Output of a DFT surrogate for known or invented materials

Task: estimate the ML-r2SCAN+rVV10 result for Ge–Si–Te–Se glass (34 at.% Ge, 25 at.% Si, 29 at.% Te and 12 at.% Se) (remark: a learned potential made the glass).
Answer: mass density (ρ) 4.60 g cm⁻³

Task: estimate the ML-r2SCAN+rVV10 result for amorphous Nb51Zr37N12 oxide (remark: a learned potential made the glass).
Answer: mass density (ρ) 4.76 g cm⁻³

Task: estimate the ML-r2SCAN+rVV10 result for amorphous Ni72Si14Zr9Nb5 oxide (remark: a learned potential made the glass).
Answer: mass density (ρ) 4.98 g cm⁻³

Task: estimate the ML-r2SCAN+rVV10 result for amorphous Al49Hf26Ta25 oxide (remark: a learned potential made the glass).
Answer: mass density (ρ) 6.52 g cm⁻³

Q: What does ML-r2SCAN+rVV10 give for Si-Ti-O-N glass (cation ratio Si:Ti = 84:16, N/(N+O) = 0.36) (remark: a learned potential made the glass)?
A: The mass density (ρ) is 2.79 g cm⁻³.

Q: What does ML-r2SCAN+rVV10 give for Ta$_{0.39}$Hf$_{0.32}$Mg$_{0.29}$O$_x$ glass (remark: a learned potential made the glass)?
A: The mass density (ρ) is 7.61 g cm⁻³.

Q: What does ML-r2SCAN+rVV10 give for In–As–Te–Se glass (12 at.% In, 16 at.% As, 26 at.% Te and 46 at.% Se) (remark: a learned potential made the glass)?
A: The mass density (ρ) is 5.14 g cm⁻³.

Q: What does ML-r2SCAN meta-GGA give for W–Zr–Si glass (59 at.% W, 19 at.% Zr and 22 at.% Si) (remark: a learned potential made the glass)?
A: The mass density (ρ) is 13.11 g cm⁻³.